Values estimated by a neural network for real and hypothetical materials (not calculations):

[ML-r2SCAN with HSE06 band edges] ZrAl3–Ge(111) interface (remark: this method failed a lab check): n-type Schottky barrier = 0.5 eV
[an ML model of the study of adsorption in HSE06+D4 (starting from r2SCAN's structures)] scandium titanium oxide Sc2TiO3 (space group #164), (0001) face: H* adsorption energy ΔE_ads (hybrid DFT, HSE06+D4) = -1.2 eV
[ML-r2SCAN+rVV10] (SnO2)0.761(In2O3)0.136(HfO2)0.102 glass (remark: a learned potential made the glass): energy of formation = -1.9 eV atom⁻¹
[ML-r2SCAN+rVV10] (Ta2O5)0.626(HfO2)0.276(TiO2)0.098 glass (remark: a learned potential made the glass): energy of formation = -3.1 eV atom⁻¹
[ML-PBEsol + SOC] La2CuSi (space group P3m1): ρ(300 K) = 146 μΩ·cm
[ML-HSE06] SrPo (space group Fm-3m): clamped-ion dielectric permittivity ε(∞) = 6.2
[ML-r2SCAN with HSE06 band edges] RuB2–InAlP2(110) interface (remark: this method failed a lab check): n-type Schottky barrier = 1.0 eV
[ML-r2SCAN and HSE06] calcium titanium chloride Ca2TiCl8 (space group #8): static ε_r = 8
[ML-r2SCAN with HSE06 band edges] TiIr on α-Ga2O3(0001) (remark: this method failed a lab check): n-type Schottky barrier = 0.3 eV
[ML-r2SCAN+U] Ba4CeSnIr2O12 (space group #225): estimated band gap = 0.0 eV
[ML-r2SCAN] Sr-Y-Pd-Ga compound SrYPdGa (space group #38): estimated band gap = 0.0 eV
[an ML model of the study of a defect (r2SCAN, against HSE06's band edges)] MgZn2Ga3Al4SnSbN12 (space group #1), point defect V_N (remark: further charges may be stable): defect formation enthalpy at mid-gap E_F under the growth conditions most favourable to the defect = 1.9 eV
[ML-r2SCAN+D3] Ge33Si4Sb20Te34S9 glass (remark: a learned potential made the glass): ΔE_f = 0.0 eV atom⁻¹
[ML-r2SCAN] Y2Ni3 (space group Cmce): plasma frequency ω_p = 2.7 eV
[ML-r2SCAN] CuMgOF2 (space group #10): m_e* = 7 m0
[ML-r2SCAN+rVV10 with HSE06 band edges] Fm-3m BaS(100)/F-43m ZnTe(110) heterojunction: E_v(BaS) - E_v(ZnTe) = -1.1 eV
[ML-r2SCAN] Tm3MgB8Rh10 (012) surface (space group #2): r²SCAN adsorption energy of N = -1.2 eV
[ML-r2SCAN+rVV10, without spin-orbit coupling, over all directions] Dy3CdO2(GaH4)2At4F (space group #143): m_e* = 0.3 m0
[ML-r2SCAN+U+rVV10] YPaMn2Fe22O40 (011) surface (space group #19): VBM depth below vacuum = 5.7 eV
[ML-r2SCAN+rVV10] monolayer α-In2Se3 (octahedral In down)/Re(10-10): ideal work of separation (unrelaxed) = 4.6 J m⁻²
[ML-r2SCAN] lead gadolinium aluminum oxide Pb2GdAl3O8 (space group #224), single O ↔ Gd site swap, charge: 0: antisite pair formation energy (nearby sites) = 8.7 eV
[ML-r2SCAN] strontium platinum phosphide SrPt4P6 (space group #14), single P ↔ Pt site swap, charge: 0: antisite pair formation energy (nearby sites) = 3.0 eV
[ML-r2SCAN] Ca-V-Ir compound CaV2Ir3 (space group #123): shear modulus G = 83 GPa
[ML-r2SCAN] sodium cadmium fluoride NaCdF3 (space group #14) (remark: without LO-TO splitting): highest optical phonon frequency at Γ = 451 cm⁻¹